Machine-learning estimates, not calculations

Q: What does ML-HSE06 give for Sn in interstitial configuration [+4] in rhombohedral YOF?
A: The kinetic barrier to long-range diffusion is 2.57 eV.